Estimates, from a fitted model

For each compound: ML-estimated point of fusion [K]; ML-estimated incompressibility [GPa]
CuCa: 847, 35.3
CoPdSb: 1250, 139
Eu2Sb3O3F13: 997, 50.1
Mn5Al3Ga3Se2S12: 1451, 51
Ru3Mg7 [Im-3m, cubic]: 1243, 86
P17In4: 1031, 54
PdC: 1426, 170
SnTl8O6: 827, 28.0